La2AgSn(001) slab (P21/m, no. 11)
functional: ML-DFT (PBEsol)
vacuum work function: 2.48 eV